Machine-learning estimates, not calculations

Compound  Space group  System  Method  Remark  Result
hafnia (HfO2)  Pca2_1  nearest-neighbor N_O–B_Hf pair  estimated HSE06 hybrid DFT  shallow levels aren't counted  charge-state transition level (0/2-) referenced to the VBM 2.56 eV
4H-silicon carbide  -  nearest-neighbor Fe_i–Zn_Si pair  ML-HSE06 hybrid DFT  -  association energy (E_F = E_v + E_g/2, > 0 is attractive) 1.62 eV
monoclinic ZrO2  P21/c  Ba on Zr's site next to La on Zr's site  ML-estimated HSE06 hybrid DFT  shallow levels aren't counted  charge-state transition level (0/1-) referenced to the VBM 0.89 eV